Machine-learning estimates, not calculations

surrogate r2SCAN predicts that interstitial As atoms carrying total charge -1 in rutile SnO2 has a long-range migration barrier of 0.88 eV.
ML-r2SCAN predicts that Cl_O with a neighbouring V_O [-1] in ZrO2 (monoclinic) has a migration barrier of 2.84 eV.